Note: every value here is a machine-learned estimate of the named method's result; none was calculated or measured. Some random noise has been added.

At the ML-r2SCAN+rVV10 level, the work of separation (relaxed, with the impurity staying on whichever surface gives the lower energy) for Bi(0001) on B-type pentoxide-type Nb2O5(111) with 13.9 atoms/nm² of S between them (remark: this method failed a lab check: a work of adhesion's change between two substrates) is 0.30 J/m².
For reference, the ML-HSE06 defect binding energy (pair and separate parts all uncharged, positive means bound) for an extra Fe atom between lattice sites in the first coordination shell of an extra S atom between lattice sites in monoclinic HfO2 is 4.09 eV.
The relaxed interfacial work of separation obtained with ML-r2SCAN for an interface holding Cl at 0.50 monolayer coverage between Cu(001) and B-ended aluminium diboride-type TiB2(0001) (remark: not checked against measurements) is about 0.3 J/m².
In this work, the bulk-to-interface transfer energy (dopant energy at the best interface site minus that in the semiconductor) for interstitial Pd placed at the TaGe2-on-Si(001) interface (remark: an idealized interface) at the ML-r2SCAN level is about -1.8 eV.
Checked the ML-HSE06 defect-pair binding energy for Na at a site normally held by Sc in the first coordination shell of the Al_i defect in bixbyite Sc2O3 (remark: all defects neutral) and got 7.9 eV.
